Surrogate-model predictions

formula  symmetry  system  theory  remark  result
zinc blende Si0.5Ge0.5  F-43m  O on the Si site neighboring B on the Ge site, ordered mixed crystal  estimated HSE06  shallow levels aren't counted  (+1/0) level relative to the valence band maximum 0.49 eV
wurtzite ZnO  P63mc  Si on Zn's site next to Ta on Zn's site  ML-predicted HSE06  shallow levels aren't counted  (+4/+3) level relative to the valence band maximum 1.46 eV